formula; method; remark; interfacial work of separation [J/m²]
tetragonal Ti₅Si₄(001)/cubic Na₂Te(110) stack; ML-r2SCAN+rVV10; this method failed a lab check; 1.13
tetragonal MoB(001)/cubic Rb₂TeCl₆(111) stack; ML-r2SCAN+rVV10; this method failed a lab check; 0.52
P41212 TeO2(101) on P63/mmc Ru(10-10); ML-r2SCAN+rVV10; this method failed a lab check; 2.06
Fm-3m LiF(100) on R-3m Rb2O(10-14), fit 2; ML-r2SCAN+rVV10; this method failed a lab check; 0.43